Estimates for ideal, clean interfaces

NdZn(110)/Ni2Si(100) junction by ML-estimated r2SCAN+rVV10 => work of separation per unit area 3.3 J m⁻²
Lu2Si2O7(110)/LiC(101) junction by ML-estimated r2SCAN+rVV10 => work of separation per unit area 0.83 J m⁻²
Au(100)/Ga2Te5(121) junction by ML-estimated r2SCAN+rVV10 (remark: this method failed a lab check: work of separation) => work of separation per unit area 1.23 J m⁻²
P-6m2 WC(10-10) on P6/mmm NbAu2(11-20) by ML-estimated r2SCAN+rVV10 => work of separation per unit area 3.97 J m⁻²
Pm-3m NbRh3(111) on I4/mmm NbPd3(112) by ML-estimated r2SCAN+rVV10 => work of separation per unit area 4.97 J m⁻²
NiSb(10-11)/hexagonal NbN(10-11) junction by ML-estimated r2SCAN+rVV10 => work of separation per unit area 3.23 J m⁻²
Hf(10-10)/Cu3Au(111) junction by ML-estimated r2SCAN+rVV10 => work of separation per unit area 3.66 J m⁻²
Cu2SnTe3(010)/CuInO2(01-12) junction by ML-estimated r2SCAN+rVV10 (remark: this method failed a lab check: work of separation) => work of separation per unit area 0.79 J m⁻²
YGa2(0001)/cubic ZrO2(110) junction by ML-estimated r2SCAN+rVV10 (remark: this method failed a lab check: work of separation) => work of separation per unit area 2.19 J m⁻²
AgI(110)/trigonal Si3N4(10-10) junction by ML-estimated r2SCAN+rVV10 => work of separation per unit area 0.52 J m⁻²
P63/mmc BaAgSb(0001) on I222 Ag2BaSnS4(100) by ML-estimated r2SCAN+rVV10 => work of separation per unit area 0.65 J m⁻²
Nb5Ge3(110)/NbSi2(10-11) junction by ML-estimated r2SCAN+rVV10 => work of separation per unit area 3.97 J m⁻²
W(110) on TaB(101) (CrB structure) by ML-estimated r2SCAN+rVV10 (remark: this method has passed no lab check, and failed one on pairs that react) => interface separation energy 4.78 J m⁻²
Na2PtO2(011)/CaTiO3(100) junction by ML-estimated r2SCAN+rVV10 => work of separation per unit area 0.98 J m⁻²
Te2O5(001)/BeS(110) junction by ML-estimated r2SCAN+rVV10 => work of separation per unit area 1.18 J m⁻²
HfB2(10-11)/MgRh2O4(110) junction by ML-estimated r2SCAN+rVV10 (remark: this method failed a lab check: work of separation) => work of separation per unit area 4.61 J m⁻²
O-terminated delafossite-type PtCoO2(01−11) with a Pt(001) overlayer by ML-estimated r2SCAN+rVV10 (remark: this method has passed no lab check, and failed one on pairs that react) => interface separation energy 2.29 J m⁻²
NdNbO4(010)/CaZn2P2(0001) junction by ML-estimated r2SCAN+rVV10 => work of separation per unit area 0.73 J m⁻²
LaGa2(10-12)/FeAl6(100) junction by ML-estimated r2SCAN+rVV10 => work of separation per unit area 2.01 J m⁻²
Hf(10-11)/LiRhO2(0001) junction by ML-estimated r2SCAN+rVV10 (remark: this method failed a lab check: work of separation) => work of separation per unit area 1.68 J m⁻²
Fd-3m NdMg2(111) on Pm-3n W(111) by ML-estimated r2SCAN+rVV10 => work of separation per unit area 3.58 J m⁻²
Cu2SnS3(010)/Zn2V2O7(021) junction by ML-estimated r2SCAN+rVV10 => work of separation per unit area 0.88 J m⁻²
BaB2Se6(001)/Sc2Se3(001) junction by ML-estimated r2SCAN+rVV10 => work of separation per unit area 0.45 J m⁻²
P63/mmc C(0001) on Ibam Ba2ZnAs2(010) by ML-estimated r2SCAN+rVV10 (remark: this method failed a lab check: work of separation) => work of separation per unit area 0.37 J m⁻²
R-3m MoB2(10-11) on Pnma Ni2Ge(100) by ML-estimated r2SCAN+rVV10 => work of separation per unit area 3.89 J m⁻²
Pm-3m TiRe(110) on Pm-3m Ni3Si(111) by ML-estimated r2SCAN+rVV10 => work of separation per unit area 5.19 J m⁻²
Zn2SiO4(11-20)/ZnTiO3(10-14) junction by ML-estimated r2SCAN+rVV10 => work of separation per unit area 1.45 J m⁻²
Nb3B4(101)/TlInSe2(100) junction by ML-estimated r2SCAN+rVV10 (remark: this method failed a lab check: work of separation) => work of separation per unit area 1.85 J m⁻²
P63/mmc Zr2N2S(0001) on P-3m1 SnS2(0001) by ML-estimated r2SCAN+rVV10 => work of separation per unit area 0.7 J m⁻²
P63/mmc GaSe(0001) on F-43m ZnS(111)A by ML-estimated r2SCAN+rVV10 => work of separation per unit area 0.23 J m⁻²
Ta(110) on Si2N2O(010) (sinoite structure) by ML-estimated r2SCAN+rVV10 (remark: this method failed its lab check) => interface separation energy 2.91 J m⁻²
Pbam Ca2SnO4(101) on Pnma Ca3AsN(100) by ML-estimated r2SCAN+rVV10 => work of separation per unit area 1.47 J m⁻²